orthorhombic SrSCl (space group Cmce) by ML-DFT (r2SCAN) => electronic permittivity by r2SCAN 3.69
KRbAgSb (space group P3m1) by ML-hybrid DFT (HSE06) => electronic permittivity 6.66
tetragonal AgCr$_2$S$_3$ (space group I$\bar{4}$) by ML-hybrid DFT (HSE06) => electronic permittivity 7.97
trigonal caesium hexafluorohafnate (space group P$\bar{3}$m1) by ML-DFT (r2SCAN) => electronic permittivity by r2SCAN 2.22
rhombohedral KMn$_2$(PO$_4$)$_3$ (space group R$\bar{3}$) by ML-r2SCAN+U and HSE06 => electronic permittivity 3.65
Al2Sn2O7 (space group P21/c) by ML-DFT (r2SCAN) => electronic permittivity 3.37
LuMgAuO4 (space group P21) by ML-r2SCANh => electronic permittivity 4.47
orthorhombic Cs$_2$AsO$_3$F (space group Pnma) by ML-DFT (r2SCAN) => electronic permittivity 2.45
tetragonal plumbous fluoride (space group P4$_1$2$_1$2) by ML-DFT (r2SCAN) => electronic permittivity 3.29
orthorhombic Al$_2$GeO$_5$ (space group Pnma) by ML-hybrid DFT (HSE06) => electronic permittivity 2.96
monoclinic MgV$_2$O$_2$F$_8$ (space group C2/m) by ML-r2SCAN and r2SCAN+rVV10 => electronic permittivity 2.34
monoclinic C$_{12}$H$_{11}$ClN$_2$O (space group P2$_1$) by ML-PBE0 => electronic permittivity 2.76
Y2CaZrO6 (space group P21/c) by ML-hybrid DFT (HSE06) => electronic permittivity 3.81
DyTa3Se6 (space group P6322) by ML-hybrid DFT (HSE06) => electronic permittivity 11.7
K2BeO2 (space group P21/c) by ML-r2SCAN0 => electronic permittivity 2.36
Ga3Cu5Si12Bi10O46 (space group Cm) by ML-DFT (r2SCAN) => electronic permittivity by r2SCAN 4.11